Every entry in this file is a machine-learned estimate of what the listed functional would return, not a calculated or measured result. Some random noise has been added.

With exchange and correlation described by ML-estimated r2SCAN+rVV10, the work of separation (relaxed, with the impurity staying on whichever surface gives the lower energy) for the interface between Co(0001) and TiN(110) containing phosphorus at 4.8 atoms per nm² (remark: this method has passed no lab check, and failed one on pairs that react) is 2.5 J m⁻².
Our ML-estimated DFT-HSE06 estimate of the binding energy of the complex (neutral pair from neutral constituents, > 0 is attractive) for Hf on Zr's site next to Nb on Zr's site in monoclinic ZrO2 (P21/c) is 0.91 eV.
[ML-estimated DFT-r2SCAN] The segregation energy (minimum dopant energy over interface sites minus its energy within the semiconductor) for the Al_i defect sitting between the Nb6C5 film and the Si(111) surface (remark: an idealized interface) is -2.8 eV.
With ML-estimated DFT-HSE06, the binding energy of the complex (neutral defects, energy cost of separating the pair) for Ba on Zn's site next to interstitial Au in wurtzite ZnO (P63mc) is about 0.6 eV.
Note on the SBe3V cluster in Si: total complex binding energy (summed formation energies of the neutral constituents minus that of the neutral cluster) with ML-estimated DFT-HSE06 is 7.9 eV.
ML-estimated DFT-HSE06 puts the binding energy (positive if they attract) (between neutral defects) for the complex formed by a Zr monovacancy and Sn at the Si position in zircon-type ZrSiO₄ at about 1.7 eV.
According to ML-estimated r2SCAN+rVV10, the separation energy per unit area (after relaxation, impurity kept on the side that minimizes the energy) for Ta2C(0001) coated with Nb(110), with chlorine at 1 monolayer coverage at the boundary (remark: this method has passed no lab check, and failed one on pairs that react) equals about 2.08 J m⁻².
The interfacial segregation energy (energy at the preferred interface site, taking the semiconductor interior as zero) for the Se_Ge substitutional defect at the plane of contact between Ta5Si3 (relaxed from COD 1528331) and Ge(001) (remark: an idealized interface), according to ML-estimated DFT-r2SCAN, is -2.8 eV.
If ML-estimated DFT-r2SCAN is used for Rh(111) bonded to ZnO(10-10) with 5.0 carbon atoms per square nanometre in between (remark: not checked against measurements), the resulting work of adhesion (energy per area to part the interface into relaxed surfaces, leaving the impurity where the energy is lower) is about 1.4 J m⁻².
The predicted pairing energy (positive = bound) for neutral pair from neutral constituents for an Au–Fe defect pair (Au_i–Fe_i) in α-Ge, using ML-estimated DFT-HSE06, is about 0.9 eV.
The ML-estimated DFT-HSE06 data give the E_bind (positive = bound) for neutral pair from neutral constituents for the Co_Si-Ta_Ge associate in zinc-blende Si0.5Ge0.5 (alloy with ordered site occupancy) as 2.26 eV.
Applied to a substitutional magnesium atom at the interface of Re on Ge(001) (remark: an idealized interface), ML-estimated DFT-r2SCAN gives the segregation energy (final minus initial energy as the dopant leaves the semiconductor interior for the best interface site) as about -2.3 eV.
Method: ML-estimated r2SCAN+rVV10; property: relaxed separation work (lower of the values for leaving the impurity on the film or on the substrate); structure: the Rh(001)/ZnAl2O4(001) junction incorporating carbon at a dose of 6.2e14 cm^-2 (remark: this method failed a lab check: a work of adhesion's change between two substrates); value: 1.0 J m⁻².
